crystal & theory & remark & E_c(second layer) - E_c(first layer) [eV] \\
\hline
interface of SiGe (Ge content 25%) with GaAsP (P content 18.75%) grown on Ge(110) & ML-HSE06 + spin-orbit coupling & this method failed a lab check & 0.34 \\
interface of Al0.4375Ga0.5625As0.4375P0.5625 with ZnSTe (Te content 68.75%) grown on GaAs(001) & ML-HSE06 + spin-orbit coupling & this method failed a lab check & 0.21 \\